{"formula": "Mg3CdSe4", "sg": "P-43m", "xc": "ML-r2SCAN", "direction-averaged phonon thermal conductivity of the isotopically pure crystal at 300 K from the Boltzmann transport equation with r2SCAN [W/(m K)]": 9.9}
{"formula": "CaTa8O14", "sg": "#55", "case": "oxygen interstitial (O_i)", "xc": "an ML model of the study of a defect (r²SCAN, against HSE06's band edges)", "remark": "further charges may be stable", "defect formation energy E_f (EF at midgap, most favorable chemical potentials) [eV]": 1.99}
{"formula": "Rh5GeSi2", "sg": "#55", "xc": "ML-r2SCAN", "E_form [eV per atom]": -0.69}
{"formula": "Cs3AgTe2", "sg": "R-3c", "xc": "ML-r²SCAN+rVV10", "E_form [eV per atom]": -0.97}
{"formula": "Y2Ni2Se", "sg": "#166", "case": "(10-17)-oriented surface", "xc": "ML-r2SCAN", "γ_surf [J/m^2]": 1.03}
{"formula": "LiTi2NbTcRu9", "sg": "#51", "xc": "ML-r2SCAN", "plasma energy ħω_p [eV]": 4.30}
{"formula": "Fm-3m TaC(100) on P-3m1 BaMg2Bi2(10-11)", "xc": "ML-r²SCAN+rVV10 with HSE06 band edges", "remark": "this method failed a lab check", "φBn [eV]": 0.53}
{"formula": "1L-h-BN contacted by thallium(0001)", "xc": "ML-r²SCAN+rVV10", "ideal work of separation (unrelaxed) [J/m^2]": 0.28}
{"formula": "Sr8NdEu3Al4O20", "sg": "#156", "case": "calculated at 300 K", "xc": "ML-r2SCAN", "isotope-pure lattice thermal conductivity (LTC) [W/(m K)]": 1.65}
{"formula": "RhFeSn", "sg": "#129", "xc": "ML-r2SCAN", "bulk modulus K [GPa]": 143}
{"formula": "LiAlHg2Cl6", "sg": "R-3", "case": "(10-11) surface", "xc": "ML-r2SCAN", "ionization potential [eV]": 7.25}
{"formula": "La2YCo4", "sg": "#166", "xc": "ML-r2SCAN", "G-modulus [GPa]": 18.9}
{"formula": "KNbSe2", "sg": "#194", "case": "calculated at 300 K", "xc": "ML-r²SCAN+rVV10", "isotope-pure lattice thermal conductivity (LTC) [W/(m K)]": 8.9}
{"formula": "KNaRuF6", "sg": "#163", "xc": "ML-r²SCAN and HSE06", "static εr": 4.89}
{"formula": "CeCoSi", "sg": "P4/nmm", "case": "(101) surface", "xc": "ML-r2SCAN", "γ_surf [J/m^2]": 1.39}
{"formula": "amorphous B0.9Ta0.1O1.6 on InGaSb2", "xc": "ML-r²SCAN with hybrid band edges", "remark": "a learned potential made the glass; this method failed a lab check", "conduction band offset (CBO, B0.9Ta0.1O1.6 minus InGaSb2) [eV]": 3.68}